Estimates for ideal, clean interfaces

Compound; Functional; Work per unit area to separate the interface into two free surfaces [J/m^2]
P4/mmm Ba2Nb5O9(001) on Pm-3m FeRh(110); ML-estimated r2SCAN+rVV10; 2.03